| Compound | Space group | Method | Ionic permittivity |
|---|---|---|---|
| monoclinic YMnF7 | P2_1/c | ML-r2SCAN+U and HSE06 | 4.58 |